Neural-network predictions for possibly hypothetical materials (not simulated directly)

ML-hybrid DFT (HSE06) predicts that antisite tellurium on the aluminum sublattice in NaLiAlInTe4 [I-42m] (remark: further charges may be stable) has a (0/-) level relative to the valence band maximum of 1.26 eV.
ML-DFT (r2SCAN) gives Se3Zn3Ta2TeO14 [P321] a compression modulus of 56 GPa.